## monoclinic ZnMn2Mg2Li4O10 [Pc]
ML-r2SCAN results
density: 3.4 g/cm³

## Li8CeZr2TiN8 [P-3m1]
ML-r2SCAN results
density: 4.4 g/cm³